Estimated by a model fitted to DFT

formula, theory, remark, work of separation [J/m²]
R-3m Bi(0001) on Pbcn V2C(010), estimated r2SCAN+rVV10, -, 1.9
marcasite-type NiSb2(010) on top of bcc K(100), estimated r2SCAN+rVV10, -, 1.21
Pm-3m Ti3AlC(110) on Pm-3m ThRh3(111), estimated r2SCAN+rVV10, -, 4.46
tetragonal MnPd(001) on top of tetragonal CuGaSe2(110), estimated r2SCAN+rVV10, this method failed a lab check: work of separation, 1.78
tetragonal Ga2Te5(101) on top of orthorhombic SrZnO2(101), estimated r2SCAN+rVV10, -, 0.55
P63/mmc PtSn(10-10) on I4/mcm CoSn2(101), estimated r2SCAN+rVV10, -, 1.5
orthorhombic ZrGe2(021) on top of cubic Co2MnSi(110), estimated r2SCAN+rVV10, -, 2.76
orthorhombic V6Si5(010) on top of monoclinic MgWO4(110), estimated r2SCAN+rVV10, this method failed a lab check: work of separation, 2.04
TiN(001) on LiCl(001) (rock salt structure), estimated r2SCAN+rVV10, this method failed a lab check: a work of adhesion's change between two substrates, 0.4
cubic Mo3Ge(100) on top of orthorhombic Ca2Ge(001), estimated r2SCAN+rVV10, this method failed a lab check: work of separation, 2.18
R-3c InBO3(10-11) on R-3c Cr2O3(01-12), estimated r2SCAN+rVV10, -, 1.35
P63/mmc V2AlC(0001) on P-3m1 TiTe2(0001), estimated r2SCAN+rVV10, -, 2.11
tetragonal SnO2(100) on top of cubic CsF(100), estimated r2SCAN+rVV10, -, 0.36
hexagonal Pt2B(10-10) on top of rhombohedral La2GeI2(0001), estimated r2SCAN+rVV10, this method failed a lab check: work of separation, 0.37
C15 PrMg2(111) on top of orthorhombic Mo2C(101), estimated r2SCAN+rVV10, -, 3.42
hexagonal SrPd5(0001) on top of chalcopyrite AgGaTe2(110), estimated r2SCAN+rVV10, this method failed a lab check: work of separation, 1.98
rhombohedral Sr2NBr(0001) on top of cubic RbF(100), estimated r2SCAN+rVV10, -, 0.15
bcc Mo(110) on top of trigonal CuScS2(11-20), estimated r2SCAN+rVV10, this method failed a lab check: work of separation, 2.33
fcc Pb(100) on top of tetragonal GeO2(100), estimated r2SCAN+rVV10, this method failed a lab check: work of separation, 0.46
orthorhombic TaNi3(010) on top of cubic InSb(110), estimated r2SCAN+rVV10, this method failed a lab check: work of separation, 2.72
Pnma Fe3C(010) on P-4m2 HgCdTe2(100) [zincblende (110)], estimated r2SCAN+rVV10, this method failed a lab check: work of separation, 1.92
C40 TaGe2(10-11) on top of tetragonal Ca3BN3(110), estimated r2SCAN+rVV10, this method failed a lab check: work of separation, 1.68
orthorhombic Ir2Si(010) on top of cubic RuAl(100), estimated r2SCAN+rVV10, -, 5.16
tetragonal Ta2Ni(110) on top of orthorhombic PdSe2(001), estimated r2SCAN+rVV10, this method failed a lab check: work of separation, 3.27